Q: What does ML-HSE06 give for a Zn-on-Si antisite defect (Zn_Si) in Li2 S4 Si1 Zn1 (space group I4̄, #82) (remark: further charges may be stable)?
A: The transition level below conduction band (+1/0) is 3.7 eV.

Q: What does ML-r2SCAN+rVV10 with HSE06 band edges give for interstitial H in V2O5 (space group Pnma) (remark: further charges may be stable)?
A: The transition level below conduction band (+1/0) is 1.1 eV.

Q: What does ML-r2SCAN with HSE06 band edges give for a Cl atom occupying a S lattice site (Cl_S) in Er1 Na1 S2 (space group R3̄m, #166) (remark: further charges may be stable; 4f levels left out)?
A: The transition level below conduction band (+1/0) is 0.0 eV.

Q: What does ML-HSE06 give for a Cl atom occupying an O lattice site (Cl_O) in ZrO₂ (zirconium oxide) (space group P2₁/c, #14) (remark: further charges may be stable)?
A: The transition level below conduction band (+1/0) is 0.3 eV.

Task: estimate the ML-r2SCAN+rVV10 with HSE06 band edges result for Hf on Y's site in YSc2In3Se6 (space group C2/m) (remark: further charges may be stable).
Answer: transition level below conduction band (+1/0) 0.1 eV

Task: estimate the ML-HSE06 result for a Sc atom occupying a Sr lattice site (Sc_Sr) in S4 Sr1 Y2 (space group Cmcm, #63) (remark: further charges may be stable).
Answer: transition level below conduction band (+1/0) 0.0 eV

Task: estimate the ML-r2SCAN with HSE06 band edges result for F on S's site in Sn7GeS16 (space group Immm) (remark: further charges may be stable).
Answer: transition level below conduction band (+1/0) 0.0 eV

Task: estimate the ML-r2SCAN with HSE06 band edges result for an interstitial Pd atom (Pdᵢ) in SrO (strontia) (space group Fm3̄m, #225) (remark: further charges may be stable).
Answer: transition level below conduction band (+1/0) 2.0 eV

Q: What does ML-HSE06 give for the Bi self-interstitial (Biᵢ) in Bi1 Na1 O2 (space group I4̄2d, #122) (remark: further charges may be stable)?
A: The transition level below conduction band (+1/0) is 0.8 eV.

Task: estimate the ML-DD-RSH-CAM result for an interstitial H atom (Hᵢ) in Cd1 Mg1 Te2 (space group Pmn2₁, #31) (remark: further charges may be stable).
Answer: transition level below conduction band (+1/0) 1.4 eV

Task: estimate the ML-HSE06 result for a Sn atom occupying an In lattice site (Sn_In) in In1 Mg2 N4 Sb1 (space group Pmn2₁, #31) (remark: further charges may be stable).
Answer: transition level below conduction band (+1/0) 0.0 eV

Q: What does ML-HSE06 give for an I atom occupying a Se lattice site (I_Se) in Cu6 Nb1 Se8 Ta1 (space group F4̄3m, #216) (remark: further charges may be stable)?
A: The transition level below conduction band (+1/0) is 0.8 eV.

Task: estimate the ML-r2SCAN+rVV10 with HSE06 band edges result for Cl on S's site in CaS (space group F-43m) (remark: further charges may be stable).
Answer: transition level below conduction band (+1/0) 0.5 eV

Task: estimate the ML-DD-RSH-CAM result for an interstitial H atom (Hᵢ) in NaFeO₂ (sodium ferrite) (space group I4̄2d, #122) (remark: further charges may be stable).
Answer: transition level below conduction band (+1/0) 1.7 eV

Q: What does ML-r2SCAN with HSE06 band edges give for a Ni atom occupying a Mg lattice site (Ni_Mg) in magnesiochromite (magnesium chromite) (remark: further charges may be stable)?
A: The transition level below conduction band (+1/0) is 3.3 eV.

Task: estimate the ML-r2SCAN+rVV10 with HSE06 band edges result for a Pd-on-Sn antisite defect (Pd_Sn) in Pd1 S3 Sn1 (space group C2/m, #12) (remark: further charges may be stable).
Answer: transition level below conduction band (+1/0) 1.6 eV

Task: estimate the ML-HSE06 result for the O self-interstitial (Oᵢ) in Y₂O₃ (yttrium(III) oxide) (space group P3̄m1, #164) (remark: further charges may be stable).
Answer: transition level below conduction band (+1/0) 5.3 eV

Task: estimate the ML-r2SCAN with HSE06 band edges result for a Te atom occupying a Bi lattice site (Te_Bi) in Bi1 Ni1 Sc1 (space group F4̄3m, #216) (remark: further charges may be stable).
Answer: transition level below conduction band (+1/0) 0.0 eV

Q: What does ML-r2SCAN+rVV10 with HSE06 band edges give for F on Se's site in Bi4(P2Se6)3 (space group P-1) (remark: further charges may be stable)?
A: The transition level below conduction band (+1/0) is 0.6 eV.

Task: estimate the ML-r2SCAN+rVV10 with HSE06 band edges result for a F atom occupying a Se lattice site (F_Se) in K3 Se4 Ta1 (space group Pnma, #62) (remark: further charges may be stable).
Answer: transition level below conduction band (+1/0) 0.9 eV

Q: What does ML-r2SCAN+rVV10 with HSE06 band edges give for an interstitial H atom (Hᵢ) in As₂S₃ (diarsenic trisulfide) (space group P1̄, #2) (remark: further charges may be stable)?
A: The transition level below conduction band (+1/0) is 1.3 eV.

Task: estimate the ML-r2SCAN with HSE06 band edges result for a F atom occupying an O lattice site (F_O) in N1 O1 Sb1 (space group P2₁/c, #14) (remark: further charges may be stable).
Answer: transition level below conduction band (+1/0) 0.4 eV

Task: estimate the ML-HSE06 result for a vacancy on the Se sublattice (V_Se) in AlSe (aluminum monoselenide) (space group R3̄m, #166) (remark: further charges may be stable).
Answer: transition level below conduction band (+1/0) 1.7 eV

Q: What does ML-HSE06 give for the O self-interstitial (Oᵢ) in Al2 Mg1 O6 Sn1 (space group R3̄, #148) (remark: further charges may be stable)?
A: The transition level below conduction band (+1/0) is 4.4 eV.

Task: estimate the ML-r2SCAN with HSE06 band edges result for a Ca atom occupying a Li lattice site (Ca_Li) in Li₂CN₂ (lithium carbodiimide) (space group I4/mmm, #139) (remark: further charges may be stable).
Answer: transition level below conduction band (+1/0) 0.7 eV

Q: What does ML-HSE06 give for a Si atom occupying a Ca lattice site (Si_Ca) in Al2 As4 Ca3 (space group C2/m, #12) (remark: further charges may be stable)?
A: The transition level below conduction band (+1/0) is 0.5 eV.

Task: estimate the ML-HSE06 result for Cl on O's site in CaMg(CO3)2 (space group R-3) (remark: further charges may be stable).
Answer: transition level below conduction band (+1/0) 2.9 eV

Q: What does ML-DD-RSH-CAM give for an interstitial H atom (Hᵢ) in Ge1 Pt1 Se1 (space group Pca2₁, #29) (remark: further charges may be stable)?
A: The transition level below conduction band (+1/0) is 0.0 eV.

Task: estimate the ML-HSE06 result for Al on Zn's site in Mg3ZnTe4 (space group P-43m) (remark: further charges may be stable).
Answer: transition level below conduction band (+1/0) 0.1 eV

Task: estimate the ML-HSE06 result for a S atom occupying an As lattice site (S_As) in As1 Na1 Te2 (space group C2, #5) (remark: further charges may be stable).
Answer: transition level below conduction band (+1/0) 0.7 eV

Task: estimate the ML-r2SCAN with HSE06 band edges result for F on O's site in La2TmSe2O3F5 (space group Fmm2) (remark: further charges may be stable; 4f levels left out).
Answer: transition level below conduction band (+1/0) 2.5 eV

Task: estimate the ML-HSE06 result for a Cu atom occupying a Zn lattice site (Cu_Zn) in ZnO (zinc(II) oxide) (space group P6₃mc, #186) (remark: further charges may be stable).
Answer: transition level below conduction band (+1/0) 1.9 eV